Approximate values: calculated results with some random noise added.

The approximate r2SCAN+rVV10 prediction for the work of interfacial separation of NdS$_{2}$ (100) covered by SiGe (110) is about 0.8 J/m^2.
Checked the approximate r2SCAN+rVV10 work of interfacial separation for TlBiS$_{2}$ (01$\bar{1}$2) covered by TaN (10$\bar{1}$0) (P$\bar{6}$2m) (remark: this method failed a lab check: work of separation) and got 2.08 J/m^2.
The substitutional impurity energy on the silicon site in the second atomic plane of Si$_{0.75}$Ge$_{0.25}$, referenced to the principal interface site obtained with approximate r2SCAN meta-GGA for In in place of Ge or Si at the interface of Si0.75Ge0.25 on Si(110) (1.19×10¹⁴ per cm²) (remark: the alloy is an ordered stand-in) is about 0.00 eV.
Entry for the β-(Al$_{0.375}$Ga$_{0.625}$)$_{2}$O$_{3}$/β-Al$_{1.25}$In$_{0.5}$Ga$_{0.25}$O$_{3}$ heterojunction, strained to β-Al$_{1.25}$In$_{0.5}$Ga$_{0.25}$O$_{3}$ (001): approximate dielectric-dependent hybrid with spin–orbit coupling barrier height for electrons going from the first layer to the second layer = about -0.25 eV.
For an O vacancy paired with an O vacancy (VO–VO) in bixbyite In$_{2}$O$_{3}$ (#206), the approximate r2SCAN meta-GGA complex binding energy ($\mathrm{V_{O}}^{••}$ + $\mathrm{V_{O}}^{••}$ ⇌ ($\mathrm{V_{O}}$-$\mathrm{V_{O}}$)$^{••••}$, energy cost of separating the pair) is -1.2 eV.
